- In₂ScSr₄ in R-3m, rhombohedral: ML-r2SCAN meta-GGA interband contribution to ε2 at 1.5 eV 18.0
- Nb4Cr3Al in P4/mmm: ML-r2SCAN meta-GGA interband contribution to ε2 at 1.5 eV 34.2
- ordered YMg₂.₅Zn₂.₅ in Pmmm, orthorhombic: ML-r2SCAN meta-GGA interband contribution to ε2 at 1.5 eV 24.9
- IrPd4Al5 in F-43m: ML-r2SCAN meta-GGA interband contribution to ε2 at 1.5 eV 6.7
- Sr2Pd2Au3 in C2/m: ML-r2SCAN meta-GGA interband contribution to ε2 at 1.5 eV 15.7
- Ga₁₂TaTi₂Zr in P4/nmm, tetragonal: ML-r2SCAN meta-GGA interband contribution to ε2 at 1.5 eV 25.2
- MnNb₂Pt in P4/mmm, tetragonal: ML-r2SCAN meta-GGA interband contribution to ε2 at 1.5 eV 37.3
- Ru8AuSi2 in Immm: ML-r2SCAN meta-GGA interband contribution to ε2 at 1.5 eV 52.8